Estimated by a model fitted to DFT

| Crystal | Space group | Case | Method | Remark | Result |
|---|---|---|---|---|---|
| 4H-SiC | P63mc | Ge on Si's site next to Sc on C's site | ML-predicted DFT-HSE06 | - | complex binding energy (energy released on pairing) for Ge_{Si}[0] + Sc_{C}[-] → (Ge_{Si}–Sc_{C})[-] 0.04 eV |
| B4 ZnO | - | complex formed by a Cu-for-Zn substitution and a Lu-for-Zn substitution (Cu_{Zn}–Lu_{Zn}) | ML-predicted DFT-HSE06 | - | complex binding energy (energy released on pairing) for Cu_{Zn}[0] + Lu_{Zn}[+] → (Cu_{Zn}–Lu_{Zn})[+] 0.1 eV |
| InGaZnO4 | P2/m | complex formed by a S-for-O substitution and a Sb-for-Ga substitution (S_{O}–Sb_{Ga}), ordered arrangement of the alloy atoms | estimated DFT-HSE06 | - | complex binding energy (energy released on pairing) for S_{O}[2+] + Sb_{Ga}[2+] → (S_{O}–Sb_{Ga})[4+] -1.33 eV |
| rutile TiO2 | P42/mnm | complex formed by a Cl-for-O substitution and a Mn-for-Ti substitution (Cl_{O}–Mn_{Ti}) | ML-predicted DFT-HSE06 | - | complex binding energy (energy released on pairing) for Cl_{O}[+] + Mn_{Ti}[-] → (Cl_{O}–Mn_{Ti})[0] 0.17 eV |
| β-Si3N4 | P63/m | complex formed by a Re-for-Si substitution and a Mn interstitial defect (Re_{Si}–Mn_{i}) | estimated DFT-HSE06 | shallow levels aren't counted | (2+/+) level relative to the valence band maximum 1.76 eV |
| Au | Fm-3m | Sn migration by the vacancy mechanism, fcc, on Au's site, paired with a vacancy of Au | ML-estimated DFT-r2SCAN | - | migration barrier 0.69 eV |
| wurtzite GaN | - | complex formed by a Sn-for-Ga substitution and a Li interstitial defect (Sn_{Ga}–Li_{i}) | ML-estimated DFT-HSE06 | shallow levels aren't counted | (2+/0) level relative to the valence band maximum 3.04 eV |
| baddeleyite-type HfO2 | - | complex formed by a N interstitial defect and a Ni interstitial defect (N_{i}–Ni_{i}) | estimated DFT-HSE06 | - | complex binding energy (energy released on pairing) for Fermi energy at mid-gap 0.97 eV |